Surrogate-model predictions

Crystal & Functional & Remark & Work of separation [J/m²] \\
\hline
hexagonal technetium(10$\bar{1}$0) on trigonal Ag$_2$BaS$_2$(0001) & ML-r2SCAN+rVV10 & this method failed a lab check: work of separation & 1.79 \\
CsCl-type YbIn(110) on hexagonal hafnium diboride (11$\bar{2}$0) & ML-r2SCAN+rVV10 & - & 2.82 \\
tetragonal cobalt distannide (110) on 1T-PdTe$_2$(0001) & ML-r2SCAN+rVV10 & - & 1.17 \\
P6/mmm HfB2(0001) on Pca21 CoAsS(010) & ML-r2SCAN+rVV10 & this method failed a lab check: work of separation & 3.73 \\
orthorhombic V$_3$B$_4$(001) on antiperovskite Ti$_3$InN(100) & ML-r2SCAN+rVV10 & - & 6.62 \\
tantalum nitride (11$\bar{2}$0) (P$\bar{6}$2m) on cubic scandium trialuminide (100) & ML-r2SCAN+rVV10 & - & 3.2 \\
1T-PtTe$_2$(0001) on cubic HoTl(111) & ML-r2SCAN+rVV10 & - & 1.68 \\
cubic lanthanum hexaboride (111) on orthorhombic calcium orthostannate (010) & ML-r2SCAN+rVV10 & this method failed a lab check: work of separation & 1.97 \\
film of ruthenium aluminide (110) on indium oxide (01$\bar{1}$2) (corundum type) & ML-r2SCAN+rVV10 & this method failed a lab check: a work of adhesion's change between two substrates & 2.24 \\
hexagonal Pt$_2$Ge(10$\bar{1}$1) on orthorhombic scandium monogermanide (010) & ML-r2SCAN+rVV10 & - & 3.16 \\
C2/c Cu6Sn5(110) on P6/mmm YCu5(11-21) & ML-r2SCAN+rVV10 & - & 2.6 \\
tetragonal V$_3$B$_2$(100) on zinc-blende zinc telluride (110) & ML-r2SCAN+rVV10 & this method failed a lab check: work of separation & 1.99 \\
Cmcm CaAg(001) on Fd-3m PrPt2(110) & ML-r2SCAN+rVV10 & - & 2.31 \\
Fm-3m Ni(111) on Pm-3m Cu3Au(110) & ML-r2SCAN+rVV10 & - & 3.16 \\
hexagonal YCu$_5$(11$\bar{2}$1) on tetragonal iron platinum (001) & ML-r2SCAN+rVV10 & - & 3.59 \\
Pm-3m HoTl(100) on Fd-3m La2Zr2O7(110) & ML-r2SCAN+rVV10 & this method failed a lab check: work of separation & 1.45 \\
β-W(111) on orthorhombic Sr$_2$PdO$_3$(001) & ML-r2SCAN+rVV10 & this method failed a lab check: work of separation & 2.31 \\
cubic LaPt$_2$(111) on orthorhombic LaRh(010) & ML-r2SCAN+rVV10 & - & 2.11 \\
bcc niobium(100) on rock-salt potassium hydride (100) & ML-r2SCAN+rVV10 & this method failed a lab check: work of separation & 0.83 \\
Pnnm PtGe2(110) on Fddd SrN6(001) & ML-r2SCAN+rVV10 & this method failed a lab check: work of separation & 0.37 \\
cubic holmium monotelluride (100) on monoclinic gallium oxide (100) & ML-r2SCAN+rVV10 & this method failed a lab check: work of separation & 0.84 \\
rhombohedral CaPdF$_6$(10$\bar{1}$1) on tetragonal rubidium tetrafluoroaluminate (001) & ML-r2SCAN+rVV10 & - & 0.36 \\
cubic barium fluoride (111) on rhombohedral bismuth triiodide (0001) & ML-r2SCAN+rVV10 & - & 0.26 \\
tetragonal titanium aluminide (001) on L12 HfIr$_3$(111) & ML-r2SCAN+rVV10 & - & 5.59 \\
hexagonal zinc(0001) on tetragonal tantalum phosphide (103) & ML-r2SCAN+rVV10 & - & 1.38 \\
Fm-3m TiC(100) on Pm-3m HoHg(111) & ML-r2SCAN+rVV10 & - & 2.2 \\
tetragonal TiAlN$_2$(110) [rock salt (100)] on hexagonal molybdenum mononitride (10$\bar{1}$0) & ML-r2SCAN+rVV10 & - & 3.06 \\
cubic LaPd$_3$(100) on orthorhombic hafnium disilicide (010) & ML-r2SCAN+rVV10 & - & 4.08 \\
Ca(001) on MgTiO3(0001) (ilmenite structure) & ML-r2SCAN+rVV10 & this method failed a lab check: a work of adhesion's change between two substrates & 1.63 \\
tetragonal zinc cyanamide (100) on cubic calcium sulfide (100) & ML-r2SCAN+rVV10 & - & 0.62 \\
film of iron(110) on Si-terminated 312 MAX-type titanium silicon carbide (0001) & ML-r2SCAN+rVV10 & this method has passed no lab check, and failed one on pairs that react & 4.47 \\
orthorhombic hafnium disilicide (021) on hexagonal lanthanum fluoride selenide (0001) & ML-r2SCAN+rVV10 & this method failed a lab check: work of separation & 0.68 \\